At the ML-r2SCAN+rVV10 level, amorphous Hf57Pb23Cu20 oxide (remark: a learned potential made the glass) shows a density of 8.64 g/cm3. At the ML-r2SCAN+rVV10 level, amorphous Si56Se44 (remark: a learned potential made the glass) shows a density of 3.18 g/cm3. At the ML-r2SCAN level, non-crystalline Mo₆₀P₂₃B₁₇ (remark: a learned potential made the glass) shows a density of 8.12 g/cm3. At the ML-r2SCAN+rVV10 level, non-crystalline Nb₀.₆₅Zr₀.₃₅O₁.₈₃₈N₀.₃₂₄ (remark: a learned potential made the glass) shows a density of 5.07 g/cm3. According to ML-r2SCAN+rVV10, non-crystalline 66.7SrO-17Nb₂O₅-16.4SiO₂ (mol%) (remark: a learned potential made the glass) has a density of 4.36 g/cm3. According to ML-r2SCAN+rVV10, non-crystalline TiO₀.₈N₀.₈ (remark: a learned potential made the glass) has a density of 4.23 g/cm3. According to ML-r2SCAN+rVV10, non-crystalline 86GeO₂-14ZrO₂ (mol%) (remark: a learned potential made the glass) has a density of 3.87 g/cm3. At the ML-r2SCAN+rVV10 level, amorphous Si55La26Y19 oxynitride with 19% N (remark: a learned potential made the glass) shows a density of 4.33 g/cm3. According to ML-r2SCAN+rVV10, amorphous P94B6 oxide (remark: a learned potential made the glass) has a density of 2.55 g/cm3. At the ML-r2SCAN+rVV10 level, amorphous Hf47Si31Al22 oxide (remark: a learned potential made the glass) shows a density of 5.93 g/cm3. At the ML-r2SCAN+rVV10 level, non-crystalline Si₀.₈₃In₀.₁₇O₀.₉₉₈N₀.₆₁₂ (remark: a learned potential made the glass) shows a density of 3.35 g/cm3. According to ML-r2SCAN+rVV10, non-crystalline Si₁₄Ge₂₃S₆₃ (remark: a learned potential made the glass) has a density of 2.54 g/cm3. At the ML-r2SCAN+rVV10 level, non-crystalline 87HfO₂-13SrO (mol%) (remark: a learned potential made the glass) shows a density of 8.77 g/cm3. According to ML-r2SCAN+rVV10, amorphous C94Te6 oxide (remark: a learned potential made the glass) has a density of 3.12 g/cm3. According to ML-r2SCAN+rVV10, amorphous La38Sr37Hf25 oxide (remark: a learned potential made the glass) has a density of 6.27 g/cm3. According to ML-r2SCAN+rVV10, non-crystalline 57.4SiO₂-36.2TiO₂-6.4Y₂O₃ (mol%) (remark: a learned potential made the glass) has a density of 3.09 g/cm3. At the ML-r2SCAN+rVV10 level, amorphous Al42As41B12Hf5 oxide (remark: a learned potential made the glass) shows a density of 3.80 g/cm3. According to ML-r2SCAN+rVV10, amorphous Ge26Se36Te38 (remark: a learned potential made the glass) has a density of 4.82 g/cm3. At the ML-r2SCAN+rVV10 level, non-crystalline Si₄Se₆₁Te₃₅ (remark: a learned potential made the glass) shows a density of 4.78 g/cm3. At the ML-r2SCAN+rVV10 level, amorphous S10Sb21Se69 (remark: a learned potential made the glass) shows a density of 4.61 g/cm3. At the ML-r2SCAN+rVV10 level, non-crystalline 56.8In₂O₃-30.5GeO₂-12.7Al₂O₃ (mol%) (remark: a learned potential made the glass) shows a density of 5.99 g/cm3. At the ML-r2SCAN level, a-Fe₇₉Mg₁₅B₆ (remark: a learned potential made the glass) shows a density of 6.37 g/cm3. According to ML-r2SCAN+rVV10, non-crystalline Ge₃₁As₁₇Se₃₆Te₁₆ (remark: a learned potential made the glass) has a density of 4.73 g/cm3. At the ML-r2SCAN+rVV10 level, non-crystalline 66.7HfO₂-33.3Y₂O₃ (mol%) (remark: a learned potential made the glass) shows a density of 7.39 g/cm3. At the ML-r2SCAN+rVV10 level, non-crystalline As₃₃Sb₇Te₃₃Se₂₇ (remark: a learned potential made the glass) shows a density of 5.11 g/cm3. According to ML-r2SCAN+rVV10, non-crystalline Al₂₁Si₁₅Te₄₈Se₁₆ (remark: a learned potential made the glass) has a density of 4.27 g/cm3. According to ML-r2SCAN+rVV10, non-crystalline B₀.₆₁Si₀.₃₉O₁.₀₃₂N₀.₄₄₂ (remark: a learned potential made the glass) has a density of 2.11 g/cm3. At the ML-r2SCAN+rVV10 level, non-crystalline 77Al₂O₃-23SnO₂ (mol%) (remark: a learned potential made the glass) shows a density of 3.83 g/cm3. At the ML-r2SCAN+rVV10 level, non-crystalline 87Al₂O₃-13Ta₂O₅ (mol%) (remark: a learned potential made the glass) shows a density of 4.17 g/cm3. At the ML-r2SCAN+rVV10 level, non-crystalline Al₀.₅₇Hf₀.₃₄Si₀.₀₆Zr₀.₀₃O₀.₉₈₆N₀.₄₈₆ (remark: a learned potential made the glass) shows a density of 5.92 g/cm3. At the ML-r2SCAN+rVV10 level, non-crystalline 75.6SnO₂-11.1In₂O₃-13.3TiO₂ (mol%) (remark: a learned potential made the glass) shows a density of 6.38 g/cm3. According to ML-r2SCAN+rVV10, non-crystalline 77Ga₂O₃-23Al₂O₃ (mol%) (remark: a learned potential made the glass) has a density of 4.80 g/cm3.